Machine-learning estimates, not calculations

When Pnnm PtGe2(110) on Im-3m Ta(110) is calculated with ML-estimated r²SCAN+rVV10, the work of separation is 3.6 J/m².
We ran ML-estimated r²SCAN+rVV10 on the interface between Re (0001) and TaB (101) (remark: this method has passed no lab check, and failed one on pairs that react) and found that its work of separation is 5.22 J/m².
We ran ML-estimated r²SCAN+rVV10 on a SrPd5 (10-10) [P6/mmm]/Ni3B (001) [Pnma] stack and found that its work of separation is 4.39 J/m².
We ran ML-estimated r²SCAN+rVV10 on a Zr3AlN (001) [Cmcm]/W (111) [Im-3m] stack and found that its work of separation is 3.93 J/m².